Sr3Al2S6 (C2/c), S on Al's site | ML-r²SCAN with HSE06 band edges (remark: further charges may be stable) | acceptor level (0/−) above E$_v$ 1.39 eV
ZnS (F-43m, no. 216), O replacing S | ML-r²SCAN with HSE06 band edges (remark: further charges may be stable) | acceptor level (0/−) above E$_v$ 3.36 eV
Mg$_2$SiO$_4$ (Pnma, no. 62), Li replacing Mg | ML-HSE (remark: further charges may be stable) | acceptor level (0/−) above E$_v$ 0.89 eV
InSbSe (Pm, no. 6), N replacing Se | ML-r²SCAN+rVV10 with HSE06 band edges (remark: further charges may be stable) | acceptor level (0/−) above E$_v$ 0.24 eV
mullite-type Al$_4$Bi$_2$O$_9$, Ge replacing Al | ML-r²SCAN with HSE06 band edges (remark: further charges may be stable) | acceptor level (0/−) above E$_v$ 3.81 eV
AlZnIO$_6$ (P-31c, no. 163), Li replacing Al | ML-r²SCAN with HSE06 band edges (remark: further charges may be stable) | acceptor level (0/−) above E$_v$ 1.29 eV
VYO$_4$ (I4$_1$/a, no. 88), Co replacing vanadium | ML-r²SCAN with HSE06 band edges (remark: further charges may be stable) | acceptor level (0/−) above E$_v$ 1.86 eV
ordered BeGaTe$_{1.5}$S$_{0.5}$ (C2, no. 5), Eu replacing Ga | ML-r²SCAN+rVV10 with HSE06 band edges (remark: further charges may be stable) | acceptor level (0/−) above E$_v$ 0.76 eV
Au$_2$SrO$_4$ (I4$_1$/a, no. 88), missing O atom | ML-r²SCAN with HSE06 band edges (remark: further charges may be stable) | acceptor level (0/−) above E$_v$ 2.44 eV
Bi6MoO12 (R-3), interstitial H | ML-DD-RSH-CAM (remark: further charges may be stable) | acceptor level (0/−) above E$_v$ 3.04 eV
GaMnNi$_2$S$_4$ (I-4, no. 82), missing Ni atom | ML-r²SCAN with HSE06 band edges (remark: further charges may be stable) | acceptor level (0/−) above E$_v$ 0.48 eV
ordered Rb$_{0.5}$K$_{0.5}$ZnSb (P-3m1, no. 164), O replacing Sb | ML-DD-RSH-CAM (remark: further charges may be stable) | acceptor level (0/−) above E$_v$ 0.91 eV
Sr2InTaO6 (C2/m), Mo on Ta's site | ML-r²SCAN with HSE06 band edges (remark: further charges may be stable) | acceptor level (0/−) above E$_v$ 4.25 eV
BiMgSr$_2$Sb (Cmc2$_1$, no. 36), C replacing Bi | ML-r²SCAN+rVV10 with HSE06 band edges (remark: further charges may be stable) | acceptor level (0/−) above E$_v$ 0.41 eV
Hf$_2$MgO$_5$ (Cmcm, no. 63), C replacing O | ML-HSE (remark: further charges may be stable) | acceptor level (0/−) above E$_v$ 3.23 eV
CoScLa$_2$O$_6$ (P2$_1$/c, no. 14), N replacing O | ML-HSE (remark: further charges may be stable) | acceptor level (0/−) above E$_v$ 1.96 eV
Sn$_2$TiO$_4$ (P4$_2$/mbc, no. 135), Zn replacing Ti | ML-DD-RSH-CAM (remark: further charges may be stable) | acceptor level (0/−) above E$_v$ 0.21 eV
P3N5 (P-3), P vacancy | ML-r²SCAN with HSE06 band edges (remark: further charges may be stable) | acceptor level (0/−) above E$_v$ 1.90 eV
Sr$_3$CO (Pm-3m, no. 221), Li replacing Sr | ML-r²SCAN with HSE06 band edges (remark: further charges may be stable) | acceptor level (0/−) above E$_v$ 0.09 eV
Cs2NaSr3Sb3 (C2/c), Sr vacancy | ML-HSE (remark: further charges may be stable) | acceptor level (0/−) above E$_v$ 0.42 eV
Ti$_2$MgO$_5$ (Cmcm, no. 63), Li replacing Mg | ML-r²SCAN with HSE06 band edges (remark: further charges may be stable) | acceptor level (0/−) above E$_v$ 1.08 eV
LuCaF$_5$ (C2/c, no. 15), missing F atom | ML-r²SCAN with HSE06 band edges (remark: further charges may be stable) | acceptor level (0/−) above E$_v$ 8.32 eV
SnGaCsS$_4$ (P2/c, no. 13), K replacing Cs | ML-r²SCAN with HSE06 band edges (remark: further charges may be stable) | acceptor level (0/−) above E$_v$ 2.85 eV
RuP$_4$ (P-1, no. 2), O replacing P | ML-r²SCAN with HSE06 band edges (remark: further charges may be stable) | acceptor level (0/−) above E$_v$ 1.43 eV
SrSeO$_3$ (P2$_1$/m, no. 11), Nb replacing Sr | ML-DD-RSH-CAM (remark: further charges may be stable) | acceptor level (0/−) above E$_v$ 5.06 eV
Ge$_2$N$_2$O (Cmc2$_1$, no. 36), Mg replacing Ge | ML-HSE (remark: further charges may be stable) | acceptor level (0/−) above E$_v$ 1.34 eV
KLi2YCl6 (R3), Ni on Li's site | ML-DD-RSH-CAM (remark: further charges may be stable) | acceptor level (0/−) above E$_v$ 7.29 eV
GaP (F-43m), Zn on Ga's site | ML-r²SCAN with HSE06 band edges (remark: further charges may be stable) | acceptor level (0/−) above E$_v$ 0.05 eV
Sn$_2$BeCdAs$_4$ (I-4, no. 82), missing As atom | ML-DD-RSH-CAM (remark: further charges may be stable) | acceptor level (0/−) above E$_v$ 0.42 eV
BeGaSiN3 (Cc), Li on Be's site | ML-r²SCAN with HSE06 band edges (remark: further charges may be stable) | acceptor level (0/−) above E$_v$ 0.90 eV
Bi$_2$Ga$_3$Al$_6$Sc$_5$O$_{26}$ (P2$_1$, no. 4), Al-on-Ga antisite | ML-HSE (remark: further charges may be stable) | acceptor level (0/−) above E$_v$ 3.50 eV
SnAl$_4$O$_7$ (Pmn2$_1$, no. 31), Al-on-Sn antisite | ML-r²SCAN with HSE06 band edges (remark: further charges may be stable) | acceptor level (0/−) above E$_v$ 4.45 eV